Machine-learning estimates, not calculations

{"formula": "AlN", "case": "As–Fe complex (As(N)–Fe(i))", "xc": "surrogate DFT-HSE06", "E_bind for Fermi level in the middle of the gap (positive means attraction) [eV]": 0.34}
{"formula": "4H-SiC", "case": "Cl–Zr complex (Cl(C)–Zr(C))", "xc": "ML-DFT-HSE06", "E_bind for Fermi level at the valence band maximum (positive means attraction) [eV]": -1.37}
{"formula": "Si", "case": "Ti–Co complex (Ti(Si)–Co(i))", "xc": "estimated DFT-HSE06", "E_bind for (Ti(Si)–Co(i))• formed from Ti(Si)× + Co(i)• (positive means attraction) [eV]": 0.25}
{"formula": "α-Al2O3", "sg": "R-3c", "case": "Be–vacancy complex (Be(Al)–v(O))", "xc": "ML-predicted DFT-HSE06", "E_bind for (Be(Al)–v(O))•• formed from Be(Al)× + v(O)•• (positive means attraction) [eV]": 1.25}
{"formula": "zincblende Si0.5Ge0.5", "sg": "F-43m", "case": "Sn–vacancy complex (Sn(Si)–v(Si)), modeled as an ordered alloy", "xc": "ML-estimated DFT-HSE06", "E_bind for (Sn(Si)–v(Si))′ formed from Sn(Si)× + v(Si)′ (positive means attraction) [eV]": 0.22}
{"formula": "tetragonal SnO", "case": "S–S complex (S(O)–S(O))", "xc": "ML-estimated DFT-HSE06", "E_bind for (S(O)–S(O))• formed from S(O)× + S(O)× + h⁺ (positive means attraction) [eV]": 0.22}
{"formula": "monoclinic InGaZnO4", "sg": "P2/m", "case": "Nb–Y complex (Nb(Zn)–Y(In)), modeled as an ordered alloy", "xc": "estimated DFT-HSE06", "E_bind for (Nb(Zn)–Y(In))• formed from Nb(Zn)• + Y(In)× (positive means attraction) [eV]": 0.12}
{"formula": "quartz (SiO2)", "sg": "P3221", "case": "Ca–vacancy complex (Ca(Si)–v(O))", "xc": "surrogate DFT-HSE06", "E_bind for Fermi level in the middle of the gap (positive means attraction) [eV]": 3.11}
{"formula": "CuAu-I ordered InGaAs2", "sg": "P-4m2", "case": "B on Ga's site next to Ca on Ga's site, an ordered alloy", "xc": "ML-predicted DFT-HSE06", "E_bind for neutral pair from neutral constituents (positive means attraction) [eV]": 0.21}
{"formula": "HfO2", "sg": "Pca21", "case": "Lu on Hf's site next to interstitial Na", "xc": "ML-estimated DFT-HSE06", "E_bind for neutral pair from neutral constituents (positive means attraction) [eV]": 5.39}
{"formula": "C", "sg": "Fd-3m", "case": "Ge on C's site next to interstitial Cu", "xc": "ML-predicted DFT-HSE06", "E_bind for (Ge(C)–Cu(i))× formed from Ge(C)× + Cu(i)× (positive means attraction) [eV]": 0.1}
{"formula": "zinc-blende GaAs", "sg": "F-43m", "case": "Al on Ga's site next to Cu on Ga's site", "xc": "ML-predicted DFT-HSE06", "E_bind for (Al(Ga)–Cu(Ga))′ formed from Al(Ga)× + Cu(Ga)′ (positive means attraction) [eV]": 0.02}